A fitted model's guesses for possibly hypothetical materials

At the ML-HSE06 + SOC level, an Al0.8125In0.1875N/Ga0.4375Al0.5625N heterostructure, strained to ZnO (0001) (remark: this method failed a lab check) shows a band offset CBM(second layer) − CBM(first layer) of 0.26 eV.